Be<sub>2</sub>Mn(MgO<sub>3</sub>)<sub>2</sub> (C2/m) by ML-r²SCAN+U and HSE06 => ionic dielectric constant ε<sub>ion</sub> 6.6
Ba<sub>2</sub>CaC<sub>6</sub>Te<sub>6</sub>I<sub>6</sub> (R-3) by ML-DFT (r2SCAN) => ionic dielectric constant ε<sub>ion</sub> 5.4
InMoO<sub>4</sub> (C2/c) by ML-PBEsol+U => ionic dielectric constant ε<sub>ion</sub> 17.8
CsRbMgF4 (I4mm) by ML-DFT (r2SCAN) => ionic dielectric constant ε<sub>ion</sub> 4.17
AuSiB<sub>6</sub> (Cmce) by ML-DFT (r2SCAN) => ionic dielectric constant ε<sub>ion</sub> 1.34
CdFe<sub>2</sub>O<sub>4</sub> (Fd-3m) by ML-r²SCAN+U and HSE06 => ionic dielectric constant ε<sub>ion</sub> 11.6
Pr<sub>4</sub>AsSe<sub>3</sub>Cl<sub>3</sub> (P6<sub>3</sub>mc) by ML-DFT (r2SCAN) => ionic dielectric constant ε<sub>ion</sub> 10.2
Ta4Co5As5 (I-4) by ML-DFT (r2SCAN) => ionic dielectric constant ε<sub>ion</sub> 8.2
Ca3MoO6 (C2/m) by ML-DFT (r2SCAN) => ionic dielectric constant ε<sub>ion</sub> 23.1
SrBi<sub>2</sub>O<sub>4</sub> (Pbcn) by ML-DFT (r2SCAN) => ionic dielectric constant ε<sub>ion</sub> 10.2
MgZnP<sub>4</sub>Se<sub>6</sub>O<sub>6</sub> (P-1) by ML-r²SCAN and HSE06 => ionic dielectric constant ε<sub>ion</sub> 2.41
CsTl2Ag3O3 (Fmm2) by ML-DFT (r2SCAN) => ionic dielectric constant ε<sub>ion</sub> 6.1
TlCa2F6 (Pmm2) by ML-r²SCAN+U+rVV10 and HSE06 => ionic dielectric constant ε<sub>ion</sub> 8.7
TlMgF<sub>3</sub> (Pnma) by ML-r²SCAN and r²SCAN+rVV10 => ionic dielectric constant ε<sub>ion</sub> 16.2
Y<sub>2</sub>Cr<sub>3</sub>O<sub>12</sub> (C2/c) by ML-DFT (r2SCAN) => ionic dielectric constant ε<sub>ion</sub> 8.0
Hg(BrO<sub>3</sub>)<sub>2</sub> (P2<sub>1</sub>) by ML-r²SCAN and r²SCAN+rVV10 => ionic dielectric constant ε<sub>ion</sub> 5.5
Ni3WO6 (P21/c) by ML-DFT (r2SCAN) => ionic dielectric constant ε<sub>ion</sub> 13.9
Zr3SnO8 (P-43m) by ML-DFT (r2SCAN) => ionic dielectric constant ε<sub>ion</sub> 27.7
La2Er4Be2CdS12 (P-1) by ML-DFT (r2SCAN) => ionic dielectric constant ε<sub>ion</sub> 11.2
Ba<sub>2</sub>Ag<sub>2</sub>TeSeF<sub>2</sub> (P4mm) by ML-DFT (r2SCAN) => ionic dielectric constant ε<sub>ion</sub> 8.4
Sn<sub>2</sub>IF<sub>3</sub> (C222<sub>1</sub>) by ML-DFT (r2SCAN) => ionic dielectric constant ε<sub>ion</sub> 23.9
LaPa<sub>7</sub>O<sub>19</sub> (R3m) by ML-DFT (r2SCAN) => ionic dielectric constant ε<sub>ion</sub> 23.8
MgZrS<sub>3</sub> (Pnma) by ML-r²SCAN and r²SCAN+rVV10 => ionic dielectric constant ε<sub>ion</sub> 15.3
Pb(IO<sub>3</sub>)<sub>2</sub> (P2<sub>1</sub>) by ML-r²SCAN and r²SCAN+rVV10 => ionic dielectric constant ε<sub>ion</sub> 11.7